# Learned estimates of DFT results for real and hypothetical materials

Calculations on a Te substitutional on Sb (TeSb) in sodium antimony disulfide (NaSbS2) [C2/c, #15] (at the defect's most favorable μ limit) with ML-r2SCAN with HSE06 band edges (remark: further charges may be stable) yield a midgap formation energy of 0.48 eV. With ML-r2SCAN+rVV10 with HSE06 band edges, we obtain for Cd on the Se site (CdSe) in ordered Mg0.5Cd0.5Se [P3m1, #156] (at the defect's most favorable μ limit) (remark: further charges may be stable) a midgap formation energy of 1.80 eV. Calculations on Co on Ti's site in PdTi7Si16O48 [P2] (in the growth that favours it most) with ML-r2SCAN with HSE06 band edges (remark: further charges may be stable) yield a midgap formation energy of 1.50 eV. With ML-r2SCAN+rVV10 with HSE06 band edges, we obtain for a Ba substitutional on K (BaK) in RbKPb2As2 [P3m1, #156] (at the defect's most favorable μ limit) (remark: further charges may be stable) a midgap formation energy of 0.38 eV. Calculations on a Sc substitutional on Zn (ScZn) in ordered ZnTe0.25Se0.75 [R3m, #160] (at the defect's most favorable μ limit) with ML-r2SCAN+rVV10 with HSE06 band edges (remark: further charges may be stable) yield a midgap formation energy of 1.01 eV. Calculations on interstitial S in InAlS3 [Cc] (in the growth that favours it most) with ML-r2SCAN+rVV10 with HSE06 band edges (remark: further charges may be stable) yield a midgap formation energy of 1.26 eV. Calculations on I on O's site in Li4WO5 [P-1] (in the growth that favours it most) with ML-r2SCAN with HSE06 band edges (remark: further charges may be stable) yield a midgap formation energy of 1.70 eV. With ML-r2SCAN with HSE06 band edges, we obtain for a H monovacancy (VH) in barium hydroxychloride (Ba(OH)Cl) [Pnma, #62] (at the defect's most favorable μ limit) (remark: further charges may be stable) a midgap formation energy of 0.54 eV. With ML-r2SCAN+rVV10 with HSE06 band edges, we obtain for an Al substitutional on Hf (AlHf) in hafnium disulfide (HfS2) [Cmce, #64] (at the defect's most favorable μ limit) (remark: further charges may be stable) a midgap formation energy of 1.03 eV. With an ML model of the study of a defect (r2SCAN, against HSE06's band edges, with one trapped carrier's self-interaction removed), we obtain for Al on Ti's site in TiSnO4 [Cmmm] (remark: further charges may be stable) an E_f(defect) at E_F = (E_V + E_C)/2 for the most favorable chemical potentials of 0.57 eV. With ML-r2SCAN with HSE06 band edges, we obtain for an O interstitial (O_i) in Y2Zr2O5S2 [I4/mmm, #139] (at the defect's most favorable μ limit) (remark: further charges may be stable) a midgap formation energy of 1.45 eV. Calculations on Be in an interstitial position (Be_i) in ordered Hg0.25Cd0.75S [P-43m, #215] with an ML model of the study of a defect (r2SCAN+rVV10, against HSE06's band edges) (remark: further charges may be stable) yield an E_f(defect) at E_F = (E_V + E_C)/2 for the most favorable chemical potentials of 1.15 eV. Calculations on Sn vacancy in Cs2Au2Sn [I-42d] (in the growth that favours it most) with ML-r2SCAN+rVV10 with HSE06 band edges (remark: further charges may be stable) yield a midgap formation energy of 1.26 eV. Calculations on a Mn interstitial (Mn_i) in Mn7NiO8 [Ima2, #46] (at the defect's most favorable μ limit) with ML-r2SCAN+rVV10 with HSE06 band edges (remark: further charges may be stable) yield a midgap formation energy of 2.38 eV. Calculations on a Sr substitutional on Ba (SrBa) in Ba2GaSbO6 [Fm-3m, #225] with an ML model of the study of a defect (r2SCAN, against HSE06's band edges, with one trapped carrier's self-interaction removed) (remark: further charges may be stable) yield an E_f(defect) at E_F = (E_V + E_C)/2 for the most favorable chemical potentials of 0.12 eV. Calculations on Mn at the Y position in Y3IrO6 [R-3] with an ML model of the study of a defect (r2SCAN, against HSE06's band edges) (remark: further charges may be stable) yield an E_f(defect) at E_F = (E_V + E_C)/2 for the most favorable chemical potentials of 0.44 eV. With ML-r2SCAN+rVV10 with HSE06 band edges, we obtain for a N substitutional on Te (NTe) in Ba2CaTe3 [P-3m1, #164] (at the defect's most favorable μ limit) (remark: further charges may be stable) a midgap formation energy of 2.83 eV. Calculations on interstitial C in AlIn7Si2C8 [Pmm2] (in the growth that favours it most) with ML-r2SCAN with HSE06 band edges (remark: further charges may be stable) yield a midgap formation energy of 3.00 eV. With an ML model of the study of a defect (r2SCAN, against HSE06's band edges), we obtain for interstitial H in MnSiP5 [P1] (remark: further charges may be stable) an E_f(defect) at E_F = (E_V + E_C)/2 for the most favorable chemical potentials of 1.21 eV. Calculations on a Te monovacancy (VTe) in aluminum monotelluride (AlTe) [P63/mmc, #194] (at the defect's most favorable μ limit) with ML-r2SCAN+rVV10 with HSE06 band edges (remark: further charges may be stable) yield a midgap formation energy of 2.30 eV. Calculations on a Pb substitutional on Bi (PbBi) in bismuth antimonate (BiSbO4) [Pnna, #52] (at the defect's most favorable μ limit) with ML-r2SCAN with HSE06 band edges (remark: further charges may be stable) yield a midgap formation energy of 0.62 eV. Calculations on Mg in an interstitial position (Mg_i) in ordered In0.875Al0.125P [F-43m, #216] with an ML model of the study of a defect (r2SCAN+rVV10, against HSE06's band edges) (remark: further charges may be stable) yield an E_f(defect) at E_F = (E_V + E_C)/2 for the most favorable chemical potentials of 1.30 eV. Calculations on As on Te's site in Mg2Cd2TeSe3 [C2] (in the growth that favours it most) with ML-r2SCAN+rVV10 with HSE06 band edges (remark: further charges may be stable) yield a midgap formation energy of 0.95 eV. Calculations on a Ga substitutional on Ge (GaGe) in ordered Ge0.3125Si0.6875 [P1, #1] (at the defect's most favorable μ limit) with ML-r2SCAN with HSE06 band edges (remark: further charges may be stable) yield a midgap formation energy of 0.21 eV. Calculations on a N substitutional on O (NO) in barium orthosilicate (Ba2SiO4) [Pnma, #62] (at the defect's most favorable μ limit) with ML-r2SCAN with HSE06 band edges (remark: further charges may be stable) yield a midgap formation energy of 1.30 eV. With an ML model of the study of a defect (r2SCAN, against HSE06's band edges), we obtain for interstitial H in BeO [P63mc] (remark: further charges may be stable) an E_f(defect) at E_F = (E_V + E_C)/2 for the most favorable chemical potentials of 3.81 eV. Calculations on a Mg substitutional on Sc (MgSc) in Ag2ScAlTe4 [I-4, #82] (at the defect's most favorable μ limit) with ML-r2SCAN+rVV10 with HSE06 band edges (remark: further charges may be stable) yield a midgap formation energy of -0.07 eV. Calculations on a Sc monovacancy (VSc) in Y2Sc4O9 [Pbam, #55] (at the defect's most favorable μ limit) with ML-r2SCAN with HSE06 band edges (remark: further charges may be stable) yield a midgap formation energy of 1.65 eV. With an ML model of the study of a defect (r2SCAN, against HSE06's band edges), we obtain for interstitial Li in BiVO4 [Pnna] (remark: further charges may be stable) an E_f(defect) at E_F = (E_V + E_C)/2 for the most favorable chemical potentials of -0.09 eV. With ML-r2SCAN+rVV10 with HSE06 band edges, we obtain for Sn on P's site in CaBe5P4 [P63mc] (in the growth that favours it most) (remark: further charges may be stable) a midgap formation energy of 1.73 eV. Calculations on a Te monovacancy (VTe) in Mg2Zn2TeS3 [C2, #5] (at the defect's most favorable μ limit) with ML-r2SCAN+rVV10 with HSE06 band edges (remark: further charges may be stable) yield a midgap formation energy of 2.40 eV. Calculations on Co on W's site in WN2 [P6422] with an ML model of the study of a defect (r2SCAN, against HSE06's band edges) (remark: further charges may be stable) yield an E_f(defect) at E_F = (E_V + E_C)/2 for the most favorable chemical potentials of 4.03 eV.